{"formula": "Bi(01-12)–1L-Bi2Se3 interface", "xc": "ML-r2SCAN+rVV10", "unrelaxed W_sep [J/m2]": 0.35}
{"formula": "Cs1 F18 K5 Mg6", "sg": "C2/m", "xc": "ML-r2SCAN+rVV10", "B_0 [GPa]": 70}
{"formula": "MnSi deposited on α-Ga2O3(0001)", "xc": "ML-r2SCAN with HSE06 band edges", "remark": "this method failed a lab check", "n-type SBH [eV]": 0.56}
{"formula": "Ba1 Gd2 O4", "sg": "Fd-3m", "case": "at T = 300 K", "xc": "ML-r2SCAN", "isotopically pure lattice thermal conductivity [W m⁻¹ K⁻¹]": 8.3}
{"formula": "Ba3N3Cd2", "sg": "C2/c", "xc": "ML-r2SCAN", "modulus of rigidity [GPa]": 19.1}
{"formula": "monolayer SnSe on VTe2", "xc": "ML-r2SCAN+rVV10 with HSE06 band edges", "remark": "this method failed a lab check", "n-type SBH [eV]": 1.34}
{"formula": "Al1 Au1 O3", "sg": "P2_1/c", "xc": "ML-r2SCAN+rVV10", "effective mass of a hole (m*_h) [m_e]": 2.33}
{"formula": "Ba1 Cu1 La2 O5", "sg": "I4/mcm", "xc": "ML-r2SCAN", "modulus of rigidity [GPa]": 57}
{"formula": "Tl2MoIn4F8", "sg": "P-4n2", "xc": "ML-r2SCAN+rVV10", "estimated VBM–CBM gap [eV]": 1.15}
{"formula": "glassy HfSi9", "xc": "ML-r2SCAN", "remark": "a learned potential made the glass", "density (d) [g/cm^3]": 4.84}
{"formula": "magnesium metal", "sg": "R-3m", "case": "tin dissolved at low concentration", "xc": "ML-r2SCAN+rVV10", "enthalpy of solution from the pure element [eV]": -0.25}
{"formula": "Al1 Pt1 Rh1 Ru1", "sg": "Pmmm", "xc": "ML-r2SCAN", "modulus of rigidity [GPa]": 116}
{"formula": "Nb2 Pd1 Rh1", "sg": "I4/m", "xc": "ML-r2SCAN", "estimated VBM–CBM gap [eV]": 0.00}
{"formula": "As1 In1 Se3", "sg": "C2/m", "xc": "ML-r2SCAN", "B_0 [GPa]": 17.7}
{"formula": "IrZnSn4", "sg": "C2/m", "case": "neutral Ir vacancy, Ir-rich", "xc": "ML-r2SCAN", "E_f [eV]": 1.97}
{"formula": "NaKTe2", "sg": "P-1", "xc": "ML-r2SCAN+rVV10", "effective mass of a hole (m*_h) [m_e]": 1.16}
{"formula": "amorphous C53Ta47 oxide", "xc": "ML-r2SCAN", "remark": "a learned potential made the glass", "static dielectric constant": 11.9}
{"formula": "Be1 Cu2 S4 Sn1", "sg": "Cmm2", "case": "Sn_Be center, at the chemical potential limit most favorable to the defect", "xc": "ML-r2SCAN with HSE06 band edges", "remark": "further charges may be stable", "formation energy (E_F = E_g/2) [eV]": 1.53}
{"formula": "BiScO3/KNbO3 heterojunction, (001) orientation, at the in-plane lattice constant of SrSnO3", "xc": "an ML model of a dielectric-dependent hybrid+SOC", "remark": "this method failed a lab check", "valence band step from KNbO3 to BiScO3 [eV]": 0.48}
{"formula": "Bi1 Sc5 Se7 Sr1", "sg": "R-3", "xc": "ML-r2SCAN", "modulus of rigidity [GPa]": 34.5}
{"formula": "Ce2 K3 Pu1 Se6", "sg": "C2/m", "case": "Fe replacing Ce", "xc": "ML-DD-RSH-CAM", "remark": "further charges may be stable", "(+1/0) charge transition level above the VBM [eV]": 0.83}
{"formula": "Y2O3", "sg": "Ia-3", "case": "interstitial Fe, in the growth that favours it most", "xc": "ML-r2SCAN with HSE06 band edges", "remark": "further charges may be stable", "formation energy (E_F = E_g/2) [eV]": 2.11}
{"formula": "Rh4 Ru1 V1", "sg": "Cmmm", "xc": "ML-r2SCAN", "modulus of rigidity [GPa]": 158}
{"formula": "IrO(SeO3)·H2O", "sg": "P-1", "xc": "ML-r2SCAN+U+rVV10", "remark": "without LO-TO splitting", "ω_max(Γ) [cm-1]": 3694}
{"formula": "Pa18N19", "sg": "Pmm2", "xc": "ML-r2SCAN", "enthalpy of formation [eV atom⁻¹]": -1.72}
{"formula": "Hf3Pb on amorphous SiO2", "xc": "ML-r2SCAN", "remark": "a learned potential made the glass; this method failed a lab check", "EWF [eV]": 4.04}
{"formula": "Ag2 Ge1 Ra1 S4", "sg": "Pmn2_1", "xc": "ML-r2SCAN", "lattice contribution to the thermal conductivity at 300 K (directional average, single isotope per element, r2SCAN + BTE) [W m⁻¹ K⁻¹]": 0.52}
{"formula": "As6 Bi1 Li1 Mo1 Sn3", "sg": "P3m1", "xc": "ML-r2SCAN+rVV10", "modulus of rigidity [GPa]": 21.1}
{"formula": "C1 Pd8 Ta4", "sg": "Cmmm", "xc": "ML-r2SCAN", "plasma frequency [eV]": 3.33}
{"formula": "V2AlC deposited on InAlAs2(001)", "xc": "ML-r2SCAN", "interface energy [J/m2]": 0.93}
{"formula": "Hf2 P3 Y2 (1 0 0) surface", "sg": "C2/m", "xc": "ML-r2SCAN", "E_vac − E_F [eV]": 4.29}
{"formula": "lanthanum metal", "sg": "P6_3/mmc", "case": "tellurium dissolved at low concentration", "xc": "ML-r2SCAN", "enthalpy of solution from the pure element [eV]": -2.41}